Task: estimate the ML-r²SCAN+rVV10 with HSE06 band edges result for the 1L SnO/W(110) interface (remark: this method failed a lab check).
Answer: barrier height ΦBn 1.75 eV

Task: estimate the ML-DFT (r2SCAN) result for CsMg6(P3O10)(P2O7)2 (P21/m).
Answer: electron band mass 0.51 m0

Q: What does ML-DFT (r2SCAN) give for a neutral vacant oxygen site in BaZn3O4 (P2_1) (O-rich limit)?
A: The formation energy E_f is 4.02 eV.

Task: estimate the ML-r²SCAN+U result for Ta8Mn3CoSn4O32 (P2_1) (at 300 kelvin).
Answer: monoisotopic lattice thermal conductivity 4.8 W/mK

Task: estimate the ML-r²SCAN with HSE06 band edges result for an Er5Si3/Si(111) Schottky junction, with segregated Se (remark: this method failed a lab check; 4f levels left out).
Answer: barrier height ΦBn 0.32 eV

Task: estimate the ML-r²SCAN+U and HSE06 result for Cs2B2S3O13 (P21/c).
Answer: ε_inf 2.30

Q: What does an ML model of the study of adsorption in HSE06+D4 (starting from r²SCAN+D4's structures) give for an IrGaGe(111) slab (F-43m)?
A: The adsorption energy ΔE_H calculated with HSE06+D4 is -0.39 eV.

Q: What does ML-r²SCAN+rVV10 give for Sr5P8 (Cmce)?
A: The formation enthalpy is -1.07 eV atom⁻¹.

Task: estimate the ML-hybrid DFT (HSE06) result for LaTaN3 (C2/m).
Answer: predicted band gap 1.84 eV

Task: estimate the ML-DFT (r2SCAN) result for Sr3(LaO3)(PO4) (P2/m).
Answer: modulus of elasticity in shear 40.9 GPa

Task: estimate the ML-r²SCAN+rVV10 with HSE06 band edges result for Cu3Au(111) on LiTaO3(10−10) (lithium niobate structure).
Answer: barrier height ΦBn 1.56 eV

Task: estimate the ML-DFT (r2SCAN) result for Na2Li3Ga2B3C20O40 (P2_1).
Answer: formation enthalpy -1.48 eV atom⁻¹